Surrogate-model predictions

- P6/mmm YSi2(11-20) on Pnnm Ti2Se(010): estimated r2SCAN+rVV10 interfacial work of separation 2.17 J/m2